# Approximate values from a learned model for materials that may not exist (not first-principles results)

We ran ML-r2SCAN meta-GGA on tetragonal Mn3Fe10Pd2 in #83 and found that its bulk modulus is 149 GPa.
When orthorhombic Co16H18O2 in #43 is calculated with ML-r2SCAN+rVV10, the formation energy is 0.01 eV per atom.
We ran ML-r2SCAN+rVV10 on a (101)-oriented surface of tetragonal Rb2K2OCl2 in #139 and found that its ionization potential is 2.59 eV.
When rhombohedral CaMn4O8 in #166 is calculated with ML-r2SCAN+U, the formation energy is -2.16 eV per atom.